Machine-learning estimates, not calculations

At the surrogate r2SCAN+rVV10 level, a titanium carbide (100) [Fm-3m]/palladium (100) [Fm-3m] junction shows a W_sep of 3.1 J/m^2.
According to surrogate r2SCAN+rVV10, a HfIr3 (100) [Pm-3m]/lead sulfide (100) [Fm-3m] junction (remark: this method failed a lab check: work of separation) has a W_sep of 2.3 J/m^2.
At the surrogate r2SCAN+rVV10 level, a TiGa3 (001) [I4/mmm]/zinc monoarsenide (100) [Pbca] junction (remark: this method failed a lab check: work of separation) shows a W_sep of 1.6 J/m^2.
According to surrogate r2SCAN+rVV10, the lead (001)–yttrium fluoride (111) interface (remark: this method failed a lab check: a work of adhesion's change between two substrates) has a W_sep of 0.3 J/m^2.
According to surrogate r2SCAN+rVV10, a carbon (0001) [P63/mmc]/Ca2PI (10-14) [R-3m] junction (remark: this method failed a lab check: work of separation) has a W_sep of 0.2 J/m^2.
At the surrogate r2SCAN+rVV10 level, Fm-3m NiSi2(111) on Im-3m Li(111) shows a W_sep of 2.2 J/m^2.
At the surrogate r2SCAN+rVV10 level, a zirconium silicon selenide (001) [P4/nmm]/bismuth oxychloride (001) [P4/nmm] junction (remark: this method failed a lab check: work of separation) shows a W_sep of 0.2 J/m^2.
At the surrogate r2SCAN+rVV10 level, a tantalum arsenide (103) [I41md]/KLaTe2 (10-14) [R-3m] junction (remark: this method failed a lab check: work of separation) shows a W_sep of 0.5 J/m^2.
According to surrogate r2SCAN+rVV10, a zinc oxide (10-10) [P63mc]/MgAl2C2 (10-11) [P-3m1] junction has a W_sep of 1.9 J/m^2.
At the surrogate r2SCAN+rVV10 level, a HfPdSn (110) [F-43m]/copper indium telluride (110) [I-42d] junction shows a W_sep of 2 J/m^2.
According to surrogate r2SCAN+rVV10, an aluminum phosphide (100) [F-43m]/Cs2HgO2 (110) [I4/mmm] junction has a W_sep of 1.4 J/m^2.
At the surrogate r2SCAN+rVV10 level, a zinc cyanamide (110) [I-42d]/copper gallium sulfide (101) [I-42d] junction shows a W_sep of 1.3 J/m^2.
At the surrogate r2SCAN+rVV10 level, a tungsten (110) [Im-3m]/AlGaAs2 (112) [P-4m2] [zincblende (110)] junction (remark: this method failed a lab check: work of separation) shows a W_sep of 2.9 J/m^2.
According to surrogate r2SCAN+rVV10, a HfMo2 (100) [Fd-3m]/magnesium selenide (100) [Fm-3m] junction (remark: this method failed a lab check: work of separation) has a W_sep of 2 J/m^2.
At the surrogate r2SCAN+rVV10 level, Pm-3m RuAl(110) on Fd-3m PrMg2(100) shows a W_sep of 3 J/m^2.
According to surrogate r2SCAN+rVV10, P3121 Te(10-10) on C2/m Zn2V2O7(110) has a W_sep of 0.3 J/m^2.